Q: What does ML-r²SCAN give for Tl solute in Ta at 650 K?
A: The free energy of segregation to grain boundaries is -0.52 eV.

Q: What does ML-r²SCAN give for Cr solute in Pd at 850 K?
A: The free energy of segregation to grain boundaries is -0.05 eV.